Estimates, from a fitted model

NaSnCl3 has a room-temperature ML-estimated coefficient of linear thermal expansion of 29 10⁻⁶/K.
Lu1.2Gd0.8O3 has a room-temperature ML-estimated coefficient of linear thermal expansion of 10 10⁻⁶/K.
CuMg2S3 has a room-temperature ML-estimated coefficient of linear thermal expansion of 12 10⁻⁶/K.
CaMnGeO4 has a room-temperature ML-estimated coefficient of linear thermal expansion of 8 10⁻⁶/K.
LaGa0.77Mg0.23O3 has a room-temperature ML-estimated coefficient of linear thermal expansion of 11 10⁻⁶/K.